Estimated by a model fitted to DFT

monoclinic HfO2, nearest-neighbour pair of the Be interstitial and a single Zr atom replacing Hf by surrogate HSE06 => fixed-charge binding energy (q = -2) 0.28 eV
hexagonal La2O3, extra H atom between lattice sites and the P-on-La substitution side by side by ML-HSE06 => binding energy associated with P_La(0) + H_i(-1) → P_La–H_i(-1) 0.96 eV
wurtzite AlN, Mg on Al's site next to Se on N's site by estimated HSE06 (remark: shallow levels aren't counted) => location of ε(+2/0) above the valence band edge 0.66 eV
silicon, phosphorus replacing a silicon atom paired with a copper interstitial by ML-predicted HSE06 => binding energy of the 0 complex 0.45 eV
tetragonal ZrO2, K(i)(+1) by ML-estimated HSE06 => migration barrier 1.63 eV
bulk hexagonal BN, Re replacing a B atom beside a B atom occupying a N site by ML-predicted HSE06 (remark: shallow levels aren't counted) => energy of the +1/0 transition below the conduction band bottom 2.91 eV
hexagonal GaN, nearest-neighbour configuration of Hf at a site normally held by Ga and Sc at a site normally held by Ga by ML-estimated HSE06 => neutral complex dissociation energy 0.1 eV
Si2N2O (Cmc21), Co_int^+2, orthorhombic by surrogate HSE06 => rate-limiting migration barrier 0.44 eV